Estimates, from a fitted model

Inset: AgPWO6; ML-estimated atomic volume = 12.8 Å³.